Sr2HgZn (Fm-3m, No. 225) by ML-r2SCAN meta-GGA → K_0 30.2 GPa
ZnO-Al2O3-Ta2O5 glass (28.3 mol% Al2O3 and 9.7 mol% Ta2O5, balance ZnO) by ML-r²SCAN+rVV10 (remark: a learned potential made the glass) → formation energy -2.57 eV per atom
SrCa2H6 (R3, No. 146) by ML-r2SCAN meta-GGA → conduction-band effective mass 1.07 m0
ZnCrSnS4 (Imma, No. 74) by ML-r²SCAN+rVV10 → shear modulus 32.9 GPa
CuAlS2(110) on a BaTe(100) substrate by ML-r²SCAN+rVV10 with HSE06 band edges → valence band offset ΔE_v (positive if lower in the substrate) -0.41 eV
SnTiF6 (C2/m) by ML-r2SCAN meta-GGA → conduction-band effective mass 7.6 m0
CrMnAsF (P21/m, No. 11) by ML-r²SCAN+rVV10 → enthalpy of formation -1.21 eV per atom
Pd2In11Zn7 (P4/mmm, No. 123) by ML-DFT (PBEsol) → shear modulus 20.3 GPa
LaTaO4(100) on a WSe2(0001) substrate, coincidence cell 2 by ML-r²SCAN+rVV10 with HSE06 band edges → valence band offset ΔE_v (positive if lower in the substrate) -1.78 eV
HoMn3 (111) surface (Pm-3m, No. 221) by ML-r2SCAN meta-GGA → E_ads(F) from r2SCAN -2.60 eV
Sn3TeS2 (P21/c, No. 14), temperature: 300 by ML-r²SCAN+rVV10 → κ_L (avg., isotopically pure, 300 K, r2SCAN-BTE) 1.03 W/m-K
NdTa2 (10-13) surface (P63/mmc, No. 194) by ML-r2SCAN meta-GGA → surface energy per unit area 1.48 J/m^2
yttrium pyrogermanate (001) surface (P21/m, No. 11), from the bulk band edges by ML-r2SCAN meta-GGA → valence band maximum below the vacuum level 6.82 eV
Cd2TiO4 (Pnma, No. 62) by ML-r2SCAN meta-GGA → predicted energy band gap 2.57 eV
InAs/In0.0625Al0.9375P heterojunction on a (001) InAs substrate by ML-HSE06 + SOC (remark: this method failed a lab check) → conduction band offset ΔE_c (positive if lower in the first layer) 0.54 eV
YPtSb (F-43m), (100) surface, from the bulk band edges by ML-HSE06 hybrid DFT → valence band maximum below the vacuum level 3.92 eV
a-SiO2/a-HfO2 (oxide layer: 75% La + 25% Mo) by ML-r2SCAN meta-GGA (remark: a learned potential made the glass; this method failed a lab check; the HfO2 is largely crystalline) → threshold voltage shift -0.517 V
TaV2 on ZnO(000-1) by ML-r2SCAN meta-GGA → interfacial energy -2.09 J/m^2
AuAgCl4 homobilayer by ML-r²SCAN+rVV10 (remark: this method failed a lab check) → work of adhesion (W_ad) 0.233 J/m^2
Hf13Ta6Mn8Ga2Ir27 (R-3m, No. 166) by ML-r2SCAN meta-GGA → predicted energy band gap 0.00 eV
CaGd2Nb2Zn7 (151) surface (Cmmm, No. 65) by ML-RPBE → RPBE-calculated hydrogen adsorption energy ΔE_H* -0.72 eV
Mn4Co (112) surface (I4/mmm, No. 139) by ML-r2SCAN meta-GGA → vacuum work function 4.07 eV
Ba3TlRuIrO9 (P63mc, No. 186) by ML-r2SCAN meta-GGA → predicted energy band gap 0.27 eV
CsInSi7Te12 (P1, No. 1) by ML-r2SCAN meta-GGA → static dielectric constant ε_0 7.5
Ti0.8Sr0.2O1.8 glass by ML-r2SCAN meta-GGA (remark: a learned potential made the glass) → total dielectric constant (electronic + ionic) 25.6
TiNb3C2 (P-3m1) by ML-DFT-LDA → K_0 221 GPa
NiTeO4 (001) surface (Cmcm, No. 63), from the bulk band edges by ML-HSE06 hybrid DFT → valence band maximum below the vacuum level 7.39 eV
KTaO3(100) on a zinc-blende BN(100) substrate by ML-r²SCAN+rVV10 with HSE06 band edges → valence band offset ΔE_v (positive if lower in the substrate) -2.30 eV
SrSnO3/LaSc0.75Y0.25O3 on LaInO3(001) by an ML model of a dielectric-dependent hybrid + SOC (remark: this method failed a lab check) → valence band offset ΔE_v (positive if lower in the second layer) -0.56 eV
amorphous Ge37Se59S4 by ML-r²SCAN with HSE06's shift (remark: a learned potential made the glass; this method failed a lab check) → predicted E_Tauc 1.42 eV
CaNi4C (P6/mmm, No. 191) by ML-r2SCAN meta-GGA → enthalpy of formation -0.12 eV per atom
zirconium ditelluride (10-10) surface (P-3m1, No. 164) by an ML model of the study of adsorption in HSE06 (starting from r²SCAN+rVV10's structures) → energy of adsorption of COOH from the Heyd–Scuseria–Ernzerhof (HSE06) functional -0.36 eV